| Formula | Functional | Remark | Hole barrier from the first layer into the second [eV] |
|---|---|---|---|
| interface of CdTe with CdSTe (93.75% Te) on CdTe(001) | ML-HSE06 with spin–orbit coupling | this method failed a lab check | 0.01 |
| In0.75Ga0.25As/Al0.5Ga0.5As0.25Sb0.75 on InP(001) | ML-HSE06 with spin–orbit coupling | this method failed a lab check | -0.38 |
| interface of GaP with AlGaP (75% Al) on In0.3125Al0.6875P(001) | ML-HSE06 with spin–orbit coupling | this method failed a lab check | 0.46 |
| interface of AlGaN (18.75% Al) with In0.0625Al0.8125Ga0.125N on CdO(0001) | ML-HSE06 with spin–orbit coupling | this method failed a lab check | 0.28 |
| interface of Mg0.1875Cd0.0625Zn0.75O with In0.125Al0.4375Ga0.4375N on GaN(0001) | ML-HSE06 with spin–orbit coupling | this method failed a lab check | 0.11 |
| Si0.09375Ge0.90625/ZnSe on AlP0.8125Sb0.1875(001) | ML-HSE06 with spin–orbit coupling | this method failed a lab check | 1.49 |
| interface of In0.4375Al0.3125Ga0.25P with GaAsP (6.25% P) on Al0.5Ga0.5P(110) | ML-HSE06 with spin–orbit coupling | this method failed a lab check | -0.67 |
| Al0.1875Ga0.8125As/In0.4375Ga0.5625P on GaP(001) | ML-HSE06 with spin–orbit coupling | this method failed a lab check | 0.42 |